All values below are estimates from a machine-learned model of what the named method would give, not calculations or measurements. Some random noise has been added.

This section concerns the S_Si substitutional defect where Ti5Sn3 meets Si(111) (remark: an idealized interface), whose segregation energy (minimum dopant energy over interface sites minus its energy within the semiconductor) in surrogate r2SCAN is -2.2 eV.
Surrogate HSE06 predicts the binding energy (positive if they attract) (between neutral defects) for a vacancy of O next to Sb on Ti's site in tetragonal SrTiO3 (I4/mcm) to be 1.0 eV.
For a system consisting of the vacancy-dopant cluster Sb2C2V in diamond-cubic Ge (Fd-3m) (remark: all defects neutral), the surrogate HSE06 total cluster binding energy is 3.73 eV.
For the O-S pair (O(Si)–S(i)) in zinc-blende SiGe (an ordered alloy), surrogate HSE06 gives the binding energy (neutral defects, > 0 is attractive) as about 2.4 eV.
Surrogate HSE06 pair binding energy (neutral pair from neutral constituents, isolated defects minus complex) for Ti_{i}-Ru_{Ge} in diamond-cubic germanium: 2.1 eV.
Next is BeO(11-20) coated with Au(111), with 13.8 carbon atoms per square nanometre at the boundary (remark: this method failed a lab check: a work of adhesion's change between two substrates), where surrogate r2SCAN+rVV10 puts the relaxed separation work at 0.3 J m-2.
In the case of the hydrogen interstitial at the Ge(111) face beneath a layer of Zr2Si (remark: an idealized interface), the interfacial segregation energy from surrogate r2SCAN is -1.79 eV.
For reference, the surrogate HSE06 binding energy (positive if they attract) (between neutral defects) for the vacancy–Mn complex (V$_\text{Ge}$–Mn$_\text{i}$) in diamond-cubic Ge is 2.8 eV.
Entry for the (Fe_i + Sc_i) complex in C (Fd-3m): surrogate HSE06 Eb (positive if bound) for neutral defects = 5.1 eV.
In the case of Bi on Ge's site next to interstitial Ru in zinc-blende SiGe (F-43m, an ordered alloy), the binding energy Eb (positive = bound) for neutral defects from surrogate HSE06 is 0.4 eV.
The surrogate r2SCAN result for the dopant segregation energy (positive if the dopant prefers the semiconductor interior to every interface site) of one sulfur atom in place of a host Si atom at the interface between NbNi3 and Si(111) (remark: an idealized interface) is about -1.9 eV.
For the interface segregation energy of Ni (fcc) on Si(100) with interstitial gold at the interface (remark: an idealized interface), surrogate r2SCAN yields -3.0 eV.
